Surrogate-model predictions

A boron-on-hafnium substitution neighboring a niobium-on-hafnium substitution in baddeleyite-type hafnium oxide was studied in ML-predicted HSE06, where its association energy for B_Hf′ + Nb_Hf′ -> (B_Hf-Nb_Hf)′′ (isolated defects minus complex) equals 0.09 eV.

Within ML-estimated HSE06, a palladium substitutional neighboring fluorine at an interstitial site in Si (silicon) is found to have an association energy for Pd_Si^{×} + F_i^{•} -> (Pd_Si-F_i)^{•} (isolated defects minus complex) of 0.81 eV.

Within ML-predicted HSE06, a cobalt-on-carbon substitution neighboring an antimony-on-carbon substitution in 4H-silicon carbide is found to have an association energy for Co_C^{×} + Sb_C^{•} -> (Co_C-Sb_C)^{•} (isolated defects minus complex) of 0.29 eV.

Si on Zr's site next to interstitial Mn in monoclinic ZrO2 (P21/c) was studied in ML-estimated HSE06, where its association energy for Si_Zr^{×} + Mn_i^{•} -> (Si_Zr-Mn_i)^{•} (isolated defects minus complex) equals 1.28 eV.